ML-r²SCAN+rVV10 gives Si<sub>3</sub>N<sub>4</sub>(10-10) (P31c)/Ca<sub>4</sub>P<sub>2</sub>O(001) (I4/mmm) (remark: this method failed a lab check) a work per unit area to separate the interface into two free surfaces of 2.02 J m⁻².
ML-r²SCAN+rVV10 predicts that FeSe<sub>2</sub>(101) (Pnnm)/Cu<sub>6</sub>Sn<sub>5</sub>(100) (C2/c) (remark: this method failed a lab check) has a work per unit area to separate the interface into two free surfaces of 1.25 J m⁻².
ML-r²SCAN+rVV10 gives Ba<sub>2</sub>ZrO<sub>4</sub>(001) (I4/mmm)/MnSe(100) (Fm-3m) (remark: this method failed a lab check) a work per unit area to separate the interface into two free surfaces of 1.04 J m⁻².
ML-r²SCAN+rVV10 gives LiBr(100) (Fm-3m)/RuAl(110) (Pm-3m) (remark: this method failed a lab check) a work per unit area to separate the interface into two free surfaces of 0.74 J m⁻².
ML-r²SCAN+rVV10 gives Bi(0001) (R-3m)/HgCdO<sub>2</sub>(11-1) (C2/m) (remark: this method failed a lab check) a work per unit area to separate the interface into two free surfaces of 0.50 J m⁻².
ML-r²SCAN+rVV10 gives CdS(100) (F-43m)/Li<sub>2</sub>Te(111) (Fm-3m) (remark: this method failed a lab check) a work per unit area to separate the interface into two free surfaces of 0.74 J m⁻².
ML-r²SCAN+rVV10 gives Sr<sub>3</sub>Ti<sub>2</sub>O<sub>7</sub>(001) (I4/mmm)/CaPtO<sub>3</sub>(011) (Cmcm) (remark: this method failed a lab check) a work per unit area to separate the interface into two free surfaces of 1.18 J m⁻².
ML-r²SCAN+rVV10 predicts that TaP(001) (I4<sub>1</sub>md)/YAl<sub>3</sub>N<sub>4</sub>(010) (Cm) [wurtzite (11-20)] (remark: this method failed a lab check) has a work per unit area to separate the interface into two free surfaces of 2.89 J m⁻².
ML-r²SCAN+rVV10 predicts that BaNb<sub>2</sub>O<sub>6</sub>(021) (C222<sub>1</sub>)/SnO<sub>2</sub>(100) (P4<sub>2</sub>/mnm) (remark: this method failed a lab check) has a work per unit area to separate the interface into two free surfaces of 1.00 J m⁻².
ML-r²SCAN+rVV10 predicts that Ta<sub>2</sub>N(11-2-1) (P-31m)/RhF<sub>3</sub>(10-14) (R-3c) (remark: this method failed a lab check) has a work per unit area to separate the interface into two free surfaces of 4.66 J m⁻².
ML-r²SCAN+rVV10 predicts that W(110) (Im-3m)/SrSnO<sub>3</sub>(010) (Pnma) (remark: this method failed a lab check) has a work per unit area to separate the interface into two free surfaces of 2.97 J m⁻².
ML-r²SCAN+rVV10 gives Cu(100) (Fm-3m)/AlInN<sub>2</sub>(100) (Pmc2<sub>1</sub>) [wurtzite (11-20)] (remark: this method failed a lab check) a work per unit area to separate the interface into two free surfaces of 2.15 J m⁻².
ML-r²SCAN+rVV10 predicts that Pd<sub>4</sub>S(001) (P-42<sub>1</sub>c)/LiC(112) (Immm) (remark: this method failed a lab check) has a work per unit area to separate the interface into two free surfaces of 1.88 J m⁻².
ML-r²SCAN+rVV10 gives C2/c Ta2O5(110) on P-3m1 HfTe2(0001) (remark: this method failed a lab check) a work per unit area to separate the interface into two free surfaces of 0.38 J m⁻².
ML-r²SCAN+rVV10 gives AcBr<sub>3</sub>(11-20) (P6<sub>3</sub>/m)/CuGaS<sub>2</sub>(101) (I-42d) (remark: this method failed a lab check) a work per unit area to separate the interface into two free surfaces of 0.32 J m⁻².
ML-r²SCAN+rVV10 gives Cu(110) (Fm-3m)/MnSe(100) (Pnma) (remark: this method failed a lab check) a work per unit area to separate the interface into two free surfaces of 1.43 J m⁻².
ML-r²SCAN+rVV10 predicts that Cmcm ZrGe2(010) on Fm-3m CeO2(111) (remark: this method failed a lab check) has a work per unit area to separate the interface into two free surfaces of 2.20 J m⁻².
ML-r²SCAN+rVV10 predicts that Pm(0001) (P6<sub>3</sub>/mmc)/Ag<sub>3</sub>PSe<sub>4</sub>(010) (Pmn2<sub>1</sub>) (remark: this method failed a lab check) has a work per unit area to separate the interface into two free surfaces of 2.92 J m⁻².
ML-r²SCAN+rVV10 predicts that WN(10-10) (P-6m2)/MgGeP<sub>2</sub>(110) (I-42d) (remark: this method failed a lab check) has a work per unit area to separate the interface into two free surfaces of 0.86 J m⁻².
ML-r²SCAN+rVV10 predicts that MgB<sub>2</sub>(10-10) (P6/mmm)/CaWO<sub>4</sub>(001) (I4<sub>1</sub>/a) (remark: this method failed a lab check) has a work per unit area to separate the interface into two free surfaces of 1.36 J m⁻².
ML-r²SCAN+rVV10 gives Y<sub>2</sub>C(0001) (R-3m)/ZrN(100) (Fm-3m) (remark: this method failed a lab check) a work per unit area to separate the interface into two free surfaces of 1.85 J m⁻².
ML-r²SCAN+rVV10 predicts that Ir(100) (Fm-3m)/GaP(110) (F-43m) (remark: this method failed a lab check) has a work per unit area to separate the interface into two free surfaces of 3.83 J m⁻².
ML-r²SCAN+rVV10 predicts that Sn(101) (I4<sub>1</sub>/amd)/PtSi(101) (Pnma) (remark: this method failed a lab check) has a work per unit area to separate the interface into two free surfaces of 1.87 J m⁻².
ML-r²SCAN+rVV10 gives Hf<sub>2</sub>Ge(101) (I4/mcm)/TaMoN(001) (P4/nmm) (remark: this method failed a lab check) a work per unit area to separate the interface into two free surfaces of 2.58 J m⁻².
ML-r²SCAN+rVV10 predicts that P63/mmc Lu(0001) on Fm-3m PbS(100) (remark: this method failed a lab check) has a work per unit area to separate the interface into two free surfaces of 2.58 J m⁻².
ML-r²SCAN+rVV10 predicts that TaAs<sub>2</sub>(10-1) (C2/m)/Hf(0001) (P6<sub>3</sub>/mmc) (remark: this method failed a lab check) has a work per unit area to separate the interface into two free surfaces of 3.24 J m⁻².
ML-r²SCAN+rVV10 gives Fm-3m Ir(110) on C2/c SrGa4O7(001) (remark: this method failed a lab check) a work per unit area to separate the interface into two free surfaces of 2.14 J m⁻².
ML-r²SCAN+rVV10 predicts that Pm-3n W(100) on I-4 Cu2ZnSnS4(001), fit 2 (remark: this method failed a lab check) has a work per unit area to separate the interface into two free surfaces of 3.51 J m⁻².
ML-r²SCAN+rVV10 gives HoAs(100) (Fm-3m)/SrMoO<sub>4</sub>(001) (I4<sub>1</sub>/a) (remark: this method failed a lab check) a work per unit area to separate the interface into two free surfaces of 0.92 J m⁻².
ML-r²SCAN+rVV10 gives I41/amd Sn(110) on P63/mmc Ti2AlC(0001) (remark: this method failed a lab check) a work per unit area to separate the interface into two free surfaces of 3.32 J m⁻².
ML-r²SCAN+rVV10 predicts that P63/mmc Nb4AlC3(0001) on Im-3m W(110) (remark: this method failed a lab check) has a work per unit area to separate the interface into two free surfaces of 5.48 J m⁻².
ML-r²SCAN+rVV10 predicts that Ti<sub>2</sub>N(110) (P4<sub>2</sub>/mnm)/VP(10-10) (P6<sub>3</sub>/mmc) (remark: this method failed a lab check) has a work per unit area to separate the interface into two free surfaces of 3.82 J m⁻².